Estimates for ideal, clean interfaces

{"formula": "monoclinic Ta2Se3(10-1)/hexagonal SrAg5(11-21) stack", "xc": "surrogate r2SCAN+rVV10", "work of separation [J/m²]": 0.97}
{"formula": "cubic YZn(111)/orthorhombic gadolinium aluminate (110) stack", "xc": "surrogate r2SCAN+rVV10", "remark": "this method failed a lab check: work of separation", "work of separation [J/m²]": 1.96}
{"formula": "wurtz-stannite Cu2CdSiSe4(010)/orthorhombic silver thioarsenate (010) stack", "xc": "surrogate r2SCAN+rVV10", "work of separation [J/m²]": 0.66}
{"formula": "cubic lanthanum tristannide (100)/L12 NbIr3(111) stack", "xc": "surrogate r2SCAN+rVV10", "work of separation [J/m²]": 3.15}
{"formula": "P63/mmc Mg(10-10) on R-3m B(01-12)", "xc": "surrogate r2SCAN+rVV10", "remark": "this method failed a lab check: work of separation", "work of separation [J/m²]": 2.71}
{"formula": "orthorhombic Ta5B6(010)/orthorhombic platinum dioxide (010) stack", "xc": "surrogate r2SCAN+rVV10", "remark": "this method failed a lab check: work of separation", "work of separation [J/m²]": 4.24}
{"formula": "orthorhombic La3TaO7(100)/cubic rubidium oxide (100) stack", "xc": "surrogate r2SCAN+rVV10", "work of separation [J/m²]": 1.43}
{"formula": "CsCl-type YbIn(100)/hexagonal titanium diboride (10-11) stack", "xc": "surrogate r2SCAN+rVV10", "work of separation [J/m²]": 2.17}
{"formula": "Pm-3n Mo3Ge(100) on Fm-3m ScN(100)", "xc": "surrogate r2SCAN+rVV10", "remark": "this method failed a lab check: work of separation", "work of separation [J/m²]": 2.03}
{"formula": "silica(0001) (quartz structure) covered by strontium(001)", "xc": "surrogate r2SCAN+rVV10", "remark": "this method failed a lab check: a work of adhesion's change between two substrates", "work of separation [J/m²]": 0.32}
{"formula": "Im-3m W(110) on I4/m Ta4N5(001)", "xc": "surrogate r2SCAN+rVV10", "work of separation [J/m²]": 3.47}
{"formula": "tetragonal tungsten disilicide (101)/tetragonal VNi3(112) stack", "xc": "surrogate r2SCAN+rVV10", "work of separation [J/m²]": 4.75}
{"formula": "P6422 TaSi2(0001) on P-3m1 PdTe2(0001)", "xc": "surrogate r2SCAN+rVV10", "work of separation [J/m²]": 1.49}
{"formula": "fcc aluminum(110)/4H-CdBr2(0001) [4H polytype] stack", "xc": "surrogate r2SCAN+rVV10", "remark": "this method failed a lab check: work of separation", "work of separation [J/m²]": 0.25}
{"formula": "cubic TiW(100) [bcc (100)]/cubic niobium-germanium(100) stack", "xc": "surrogate r2SCAN+rVV10", "work of separation [J/m²]": 4.22}
{"formula": "cubic titanium carbide (100)/tetragonal molybdenum disilicide (001) stack", "xc": "surrogate r2SCAN+rVV10", "work of separation [J/m²]": 4.37}
{"formula": "hexagonal Zr5Si3(10-10)/tetragonal barium orthostannate (001) stack", "xc": "surrogate r2SCAN+rVV10", "remark": "this method failed a lab check: work of separation", "work of separation [J/m²]": 1.78}
{"formula": "WC-type molybdenum phosphide (0001)/cubic zinc selenide (110) stack", "xc": "surrogate r2SCAN+rVV10", "remark": "this method failed a lab check: work of separation", "work of separation [J/m²]": 2.58}
{"formula": "R-3m BaNiF6(11-20) on I41/amd ScVO4(100)", "xc": "surrogate r2SCAN+rVV10", "work of separation [J/m²]": 0.37}
{"formula": "hexagonal zirconium diboride (10-11)/hexagonal Hf5Si3(10-10) stack", "xc": "surrogate r2SCAN+rVV10", "work of separation [J/m²]": 4.15}
{"formula": "Pnma Cr3C(001) on P63/mmc Re(0001)", "xc": "surrogate r2SCAN+rVV10", "work of separation [J/m²]": 6.05}
{"formula": "Pm-3n V3Si(110) on C2/m Nb2Se(001)", "xc": "surrogate r2SCAN+rVV10", "work of separation [J/m²]": 2.93}
{"formula": "hexagonal cadmium(0001)/hexagonal boron nitride (0001) stack", "xc": "surrogate r2SCAN+rVV10", "remark": "this method failed a lab check: work of separation", "work of separation [J/m²]": 0.35}
{"formula": "strontium orthotitanate (001) (K2NiF4 type) covered by vanadium(110)", "xc": "surrogate r2SCAN+rVV10", "remark": "this method failed a lab check: a work of adhesion's change between two substrates", "work of separation [J/m²]": 1.59}